Predictions of a model fitted to DFT for possibly hypothetical materials (not calculations)

At the ML-r2SCAN+rVV10 level, a Mo₂C (101)/TiO₂ (110) (P4₂/mnm) stack (remark: this method failed a lab check) shows an ideal work of separation (W_sep) of 2.0 J m-2.

According to ML-r²SCAN, amorphous Nb₂₄As₄₈Se₂₈ (remark: a learned potential made the glass) has a static relative permittivity of 17.